AgBiHfTiO6 (space group R3, rhombohedral)
functional: ML-r²SCAN
effective hole mass: 4.7 m0

BaSrIn2Se5 (space group Pbca)
functional: ML-r²SCAN
effective hole mass: 1.62 m0

Ba2Ga2Se5 (space group C2/c, monoclinic)
functional: ML-r²SCAN
effective hole mass: 1.35 m0

Sr3La3Nd4Tl3O18 (space group P-1, triclinic)
functional: ML-r²SCAN
effective hole mass: 2.97 m0

RbMg2F5 (space group Imma)
functional: ML-r²SCAN
effective hole mass: 9.1 m0

Gd4Hf4Cu3O18 (space group Pc, monoclinic)
functional: ML-r2SCAN+U
effective hole mass: 6.6 m0

CuHP2O6 (space group C2/c, monoclinic)
functional: ML-r2SCAN+rVV10
effective hole mass: 13.3 m0

K3GdI3Br3 (space group R3, rhombohedral)
functional: ML-r2SCAN+rVV10
effective hole mass: 4.0 m0

C10H21NO7Be (space group P212121, orthorhombic)
functional: ML-r2SCAN+rVV10
effective hole mass: 12.3 m0

Cs3B6H12S4At (space group P63mc)
functional: ML-r²SCAN
effective hole mass: 10.8 m0

BeAl2SiP4 (space group I-4, tetragonal)
functional: ML-HSE06 with spin-orbit coupling where it matters, averaged at 300 K, over all directions
average hole effective mass (HSE06): 0.54 m0

Ra3Mo2O6N2 (space group R-3m, rhombohedral)
functional: ML-r²SCAN
effective hole mass: 5.0 m0

Ca3PbCl8 (space group R-3m, rhombohedral)
functional: ML-r2SCAN+rVV10, without spin-orbit coupling, averaged at 300 K, over all directions
mean hole effective mass mh*: 1.90 m0

Si7B5C7 (space group Cm)
functional: ML-r²SCAN
effective hole mass: 0.71 m0

Ba10As2Se7 (space group P21/c)
functional: ML-r²SCAN
effective hole mass: 2.26 m0

C16F16CdO10Se (space group C2, monoclinic)
functional: ML-r2SCAN+rVV10
effective hole mass: 12.2 m0

Cd3SbI3 (space group Pm, monoclinic)
functional: ML-r2SCAN+rVV10
effective hole mass: 0.40 m0

FrAg2TaSe4 (space group I-42m, tetragonal)
functional: ML-r2SCAN+rVV10
effective hole mass: 0.76 m0

ZnIn2SnF6 (space group R-3)
functional: ML-r²SCAN
effective hole mass: 1.40 m0

Ga5As5H5IBr4 (space group P-1, triclinic)
functional: ML-r2SCAN+rVV10
effective hole mass: 0.98 m0

AgAc3Co2O9 (space group P321, trigonal)
functional: ML-r2SCAN+U
effective hole mass: 1.30 m0

Zn5SeS4 (space group P3m1, trigonal)
functional: ML-r2SCAN, without spin-orbit coupling, averaged at 300 K, over all directions
mean hole effective mass mh*: 1.00 m0

Mg6V4In6NiS23 (space group P-1, triclinic)
functional: ML-r²SCAN
effective hole mass: 6.0 m0

CrMoSbO6 (space group P42nm, tetragonal)
functional: ML-r2SCAN+U
effective hole mass: 4.4 m0